Estimated by a model fitted to DFT

| crystal | symmetry | case | theory | remark | result |
|---|---|---|---|---|---|
| monoclinic HfO2 | - | complex of carbon at a hafnium site and iron at a hafnium site | surrogate HSE06 | shallow levels aren't counted | (-4/-6) level measured from the valence band maximum 5.47 eV |
| alpha-quartz SiO2 | P3221 | H at an interstitial site as a nearest neighbour of an empty Si lattice site | surrogate HSE06 | - | binding energy evaluated at the valence band's top 1.47 eV |
| 4H-SiC | - | interstitially diffusing Hf carrying total charge +1 | surrogate HSE06 | - | rate-limiting migration barrier 2.3 eV |
| zinc-blende GaAs | - | Ti_Ga substitutional defect adjacent to Mo substituting for Ga | ML-estimated HSE06 | - | binding energy (positive if they attract) (between neutral defects) 0.27 eV |